* radium manganese fluoride (RaMn₂F₆) (space group P3̄1m, No. 162): ML-r²SCAN+U mh* (ab plane) 9 m_e
* potassium praseodymium selenide (KPrSe₂) (space group R3̄m, No. 166): ML-r²SCAN+rVV10 mh* (ab plane) 0.6 m_e